Output of a DFT surrogate for possibly hypothetical materials

ML-RPBE run on Ca3YZn4 in P4/mmm, (110) surface finished: adsorption energy of H by RPBE = -0.5 eV
ML-RPBE run on GeMoSe4 in P-3m1, (0001) surface finished: adsorption energy of N by RPBE = 2.6 eV
ML-RPBE run on P2B4Ge (1 1 2) in Immm, no. 71 finished: adsorption energy of S by RPBE = -1.1 eV
ML-RPBE run on TeIrGe (1 0 0) in Pnma, no. 62 finished: adsorption energy of C by RPBE = 3.4 eV
ML-r²SCAN run on InZrTe (0 0 1) in I4/mmm, no. 139 finished: adsorption energy of CO by r2SCAN = -0.5 eV
ML-r²SCAN run on Pd2Pt5Hg2Bi4Sn2 (0001) in R-3m, no. 166 finished: adsorption energy of NH3 by r2SCAN = -0.6 eV
an ML model of the study of adsorption in HSE06 (starting from r2SCAN's structures) run on La2PtN2 in I4/mmm, (001) surface finished: adsorption energy of O by HSE06 = 0.1 eV
ML-r²SCAN run on RbNaGdNbO5 (1 1 2) in P4/nmm, no. 129 finished: adsorption energy of F by r2SCAN = -0.2 eV
ML-RPBE run on FeHgIn2 (0 1 0) in Cmcm, no. 63 finished: adsorption energy of OH by RPBE = 0.5 eV
ML-RPBE run on V3Cr8Al in R3m, (0001) surface finished: adsorption energy of H by RPBE = -0.8 eV
ML-RPBE run on SrPdSbO6 (0001) in P312, no. 149 finished: adsorption energy of OH by RPBE = 1.2 eV
ML-RPBE run on chromium phosphide (CrP) in P213, no. 198, (1 0 0) surface plane finished: adsorption energy of OH by RPBE = -0.4 eV